Formula & Space group & Method & Remark & Predicted derivative of the band gap with respect to ln V [eV] \\
\hline
VTa$_3$Ca$_2$O$_{12}$ & P$\bar{4}$2$_1$c, No. 114 & ML-DFT (r2SCAN) & - & -1.71 \\
LuCsP$_2$O$_7$ & P2$_1$/c, No. 14 & ML-DFT (r2SCAN) & - & -3.77 \\
KSbP$_2$ & C2/c, No. 15 & ML-r2SCAN+rVV10 & - & 0.84 \\
Ru$_2$Fr$_3$Cl$_9$ & P6$_3$/mmc, No. 194 & ML-r2SCAN+rVV10 & - & 0.64 \\
Ru$_{12}$O$_{29}$ & P$\bar{1}$, No. 2 & ML-r2SCAN+U & - & 0.37 \\
F6 Ru1 Sr1 & P1̄, no. 2 & ML-DFT (r2SCAN) & - & 0.40 \\
Ba6Ga3Te2SeO18 & Pmn21 & ML-r2SCAN+U & - & -0.05 \\
Ca$_3$NaSi$_2$N$_5$ & C2/c, No. 15 & ML-DFT (r2SCAN) & - & -2.89 \\
C26H38AgMo4O8 & P1 & ML-r2SCAN+rVV10 & - & 0.17 \\
CuFrO$_2$ & Cmcm, No. 63 & ML-DFT (r2SCAN) & - & 0.33 \\
BaP2S6 & R3 & ML-r2SCAN+rVV10 & - & 1.09 \\
GeTeF$_{11}$ & P4$_2$/mnm, No. 136 & ML-r2SCAN+rVV10 & - & 0.13 \\
C$_{10}$Li$_9$NO$_6$Ni & P$\bar{1}$, No. 2 & ML-r2SCAN+rVV10 & - & 0.96 \\
Ni$_2$K$_2$Si$_2$O$_7$ & P$\bar{3}$1m, No. 162 & ML-DFT (r2SCAN) & - & -2.41 \\
NdPrF$_6$ & C2, No. 5 & ML-DFT (r2SCAN) & 4f levels left out & -3.56 \\
C$_{10}$H$_{18}$O$_4$Pb & P$\bar{1}$, No. 2 & ML-r2SCAN+rVV10 & - & -0.08 \\
Al$_2$Ni$_2$Se$_5$ & P$\bar{3}$m1, No. 164 & ML-r2SCAN+rVV10 & - & 1.49 \\
K2Na(NH2)3 & P42/m & ML-DFT (r2SCAN) & - & -3.11 \\
WMnLuSrN$_6$ & I$\bar{4}$, No. 82 & ML-r2SCAN+U & - & 0.02 \\
DyEr$_7$Cu$_4$Si$_{14}$Ru$_2$O$_{48}$ & P$\bar{1}$, No. 2 & ML-DFT (r2SCAN) & 4f levels left out & -0.18 \\
CuBa$_2$S$_2$F$_2$ & I4/mmm, No. 139 & ML-DFT (r2SCAN) & - & -0.12 \\
PtMo2O8 & P-3m1 & ML-r2SCAN+rVV10 & - & 0.50 \\
MnLa$_2$S$_4$ & Ama2, No. 40 & ML-DFT (r2SCAN) & - & 2.90 \\
K$_2$TeO$_4$ (potassium tellurate) & Pnma, No. 62 & ML-DFT (r2SCAN) & - & -0.70 \\